Surrogate-model predictions for real and hypothetical materials

the 4H-SiC(0001)/V3Si interface was studied in ML-r2SCAN with HSE06 band edges (remark: this method failed a lab check), where its φ_Bn equals 0.93 eV.
a (210)-oriented ZnGa2SiAs4 surface (#17) was studied in ML-r2SCAN meta-GGA, where its r²SCAN adsorption energy of O equals 0.04 eV.
amorphous Ta0.88B0.12O0.952N0.952 was studied in ML-r2SCAN+rVV10 (remark: a learned potential made the glass), where its formation energy equals -2.07 eV atom⁻¹.
Within ML-r2SCAN+rVV10, amorphous As25Sb23Ge13Te39 (remark: a learned potential made the glass) is found to have a dens. of 5.58 g/cc.